melt-quenched amorphous NiGaBP (atomic ratio Ni:Ga:B:P = 81:4:6:9); ML-r²SCAN (remark: a learned potential made the glass; the modulus is about 15% above a fully relaxed glass's); modulus of elasticity in tension: 119 GPa
glassy Si₁₅.₄Ba₁₃.₅Al₁₀.₇O₆₀.₄; ML-r2SCAN+rVV10 (remark: a learned potential made the glass); modulus of elasticity in tension: 59 GPa